Within ML-DFT-r2SCAN, the Mo(O) alloy at 800 K is found to have a free energy of segregation to grain boundaries of -2.64 eV. Within ML-DFT-r2SCAN, Nb in hcp Co at 750 K is found to have a free energy of segregation to grain boundaries of -0.48 eV. bromine in hexagonal close-packed cobalt at 800 K was studied in ML-DFT-r2SCAN, where its free energy of segregation to grain boundaries equals -1.09 eV. Within ML-DFT-r2SCAN, mercury in hexagonal close-packed cobalt at 650 K is found to have a free energy of segregation to grain boundaries of -0.63 eV. Within ML-DFT-r2SCAN, the Pt(Be) alloy at 550 K is found to have a free energy of segregation to grain boundaries of -0.40 eV. Within ML-DFT-r2SCAN, the Au(F) alloy at 750 K is found to have a free energy of segregation to grain boundaries of -0.43 eV. Within ML-DFT-r2SCAN, the Al(Rh) alloy at 800 K is found to have a free energy of segregation to grain boundaries of -0.51 eV. the Ta(S) alloy at 750 K was studied in ML-DFT-r2SCAN, where its free energy of segregation to grain boundaries equals -2.31 eV.